Surrogate-model predictions for real and hypothetical materials

bilayer NaOH by ML-r2SCAN+rVV10 (remark: this method failed a lab check) -> energy per unit area required to separate the layers 0.379 J/m2
bilayer HfSe3 by ML-r2SCAN+rVV10 (remark: this method failed a lab check) -> energy per unit area required to separate the layers 0.339 J/m2
bilayer ScSe3 by ML-r2SCAN+rVV10 (remark: this method failed a lab check) -> energy per unit area required to separate the layers 0.380 J/m2
bilayer ThSe3 by ML-r2SCAN+rVV10 (remark: this method failed a lab check) -> energy per unit area required to separate the layers 0.277 J/m2
bilayer RbClO2 by ML-r2SCAN+rVV10 (remark: this method failed a lab check) -> energy per unit area required to separate the layers 0.259 J/m2
bilayer CdCl2 by ML-r2SCAN+rVV10 (remark: this method failed a lab check) -> energy per unit area required to separate the layers 0.181 J/m2
bilayer NbTcTe4 by ML-r2SCAN+rVV10 (remark: this method failed a lab check) -> energy per unit area required to separate the layers 0.348 J/m2
bilayer TaReSe4 by ML-r2SCAN+rVV10 (remark: this method failed a lab check) -> energy per unit area required to separate the layers 0.350 J/m2
bilayer ZnAl2S4 by ML-r2SCAN+rVV10 (remark: this method failed a lab check) -> energy per unit area required to separate the layers 0.449 J/m2
bilayer Nb2Te6I by ML-r2SCAN+rVV10 (remark: this method failed a lab check) -> energy per unit area required to separate the layers 0.309 J/m2
bilayer PdPS by ML-r2SCAN+rVV10 (remark: this method failed a lab check) -> energy per unit area required to separate the layers 0.440 J/m2
bilayer CoSe by ML-r2SCAN+rVV10 (remark: this method failed a lab check) -> energy per unit area required to separate the layers 0.380 J/m2
bilayer Nb2Te3 by ML-r2SCAN+rVV10 (remark: this method failed a lab check) -> energy per unit area required to separate the layers 0.369 J/m2
bilayer CoTe4I by ML-r2SCAN+rVV10 (remark: this method failed a lab check) -> energy per unit area required to separate the layers 0.369 J/m2
bilayer LuTe3 by ML-r2SCAN+rVV10 (remark: this method failed a lab check) -> energy per unit area required to separate the layers 0.391 J/m2
bilayer ThAgP2S6 by ML-r2SCAN+rVV10 (remark: this method failed a lab check) -> energy per unit area required to separate the layers 0.253 J/m2